Estimates, from a fitted model

ML-estimated energy gap [eV]
Ca2Na0.8K0.2IO6 = 3.66
lithium nickel borate (LiNiBO3) = 4.08
Li2NiSn3O8 = 3.36
Tl2CdSnTe3.98O0.02 = 0.63
Ge0.9Sn0.1S = 1.51
HoSeI = 2.90
Ba2ScSb0.05Ta0.95O6 = 4.35
TaCl0.89N0.95O0.05 = 0.97
Ca3Ta2FeO9 = 2.20
ordered K0.5Rb0.5PSe4 = 2.29
RbSb0.02Tb0.98CdTe3 = 1.73
Ag2GeO3 = 1.96
CdGa0.7In1.3S4 = 2.82
rhombohedral Na2RuTeO6 (#146) = 1.41
Cu1.8525Tl0.0975Zn1.1Ge0.96Se4 = 1.39
Mn0.95Cu0.05O = 3.37
Bi2Te0.3S2.7 = 0.74
orthorhombic Sr2GeTe4 (#40) = 1.01
cubic HfNiSn0.96Pb0.04 (#216) = 0.45
KBr3O8 = 4.39
YCuOBi0.15Se0.85 = 2.16
Tl2FeSbS5 = 1.19
C3O10PI = 3.63
Pb0.25Ba0.75Se = 1.85
CuH8I2Br2N2 = 1.93
HfCu0.18Se1.99S0.01 = 0.81
Bi0.75Tb2.25BWO9 = 3.31
Mn0.18Zn0.82S = 3.48
ZnGeSe3 = 2.14
KFe2Bi0.98Y0.02O5 = 1.82
GaSb0.18As0.82 = 0.98
Ba2Pr0.1ScIn0.9Te5 = 1.24